Surrogate-model predictions

At the ML-predicted r2SCAN+rVV10 level, TaTe<sub>4</sub> (100) grown on NbTe<sub>4</sub> (100) shows a work of separation of 0.4 J/m².
According to ML-predicted r2SCAN+rVV10, CuTe (001) grown on Pd<sub>7</sub>Se<sub>4</sub> (110) has a work of separation of 1 J/m².